ZrFeRe7IrPt (space group No. 74); ML-DFT-r2SCAN; volume dependence of the magnetic moment, ∂ln m/∂ln V 1.64
AgSm3Ti2Sb2O14 (space group No. 12); ML-DFT-r2SCAN; atomization energy per atom 5.96 eV/atom
V2Rh9Ir (space group P4/mmm); ML-DFT-r2SCAN; atomization energy per atom 5.74 eV/atom
Te2V2O11 (space group No. 14); ML-r2SCAN shifted to the HSE06 gap; absorption threshold for vertical transitions at α = 10 μm⁻¹ 3.94 eV